Predictions of a model fitted to DFT for possibly hypothetical materials (not calculations)

When Sc2W4Al3C3 (C2/c) is calculated with ML-r2SCAN meta-GGA, the C11 is 340 GPa.